Within ML-r²SCAN+rVV10 with HSE06 band edges, hydrogen at an interstitial site (H(i)) in ordered Mg0.75Hg0.25Se [P-43m] (at the chemical potential limit most favorable to the defect) (remark: further charges may be stable) is found to have a formation energy at the VBM for charge state +1 of 0.13 eV.
Within ML-r2SCAN meta-GGA, TiPt8Ba2 [Immm] is found to have a lightness (L*) of 79.9.
Within ML-r2SCAN meta-GGA, Ni6ZnSi [P21/c] is found to have an average sound velocity of 3.58 km s⁻¹.
amorphous Te0.68Si0.22Zn0.1O1.9 was studied in ML-r²SCAN+rVV10 (remark: a learned potential made the glass), where its avg. CN of cations equals 4.07.